Task: estimate the ML-RPBE result for the (001) surface of Co9Si4B2 (I-42m).
Answer: adsorption energy of H by RPBE -0.31 eV

Task: estimate the ML-r2SCAN result for ZnHo₂BaO₅ (P1̄) (temperature: 300).
Answer: mean lattice thermal conductivity with one isotope of each element at 300 K by the Boltzmann equation in r2SCAN 3.2 W/(m K)

Q: What does ML-PBEsol give for VFeP₂ (P2₁/m)?
A: The resistivity at 300 K is 65 μΩ cm.

Q: What does ML-r2SCAN+rVV10 give for Bi₉Gd₂SmO₁₈ (P2₁2₁2)?
A: The mean electron mass is 0.52 electron masses.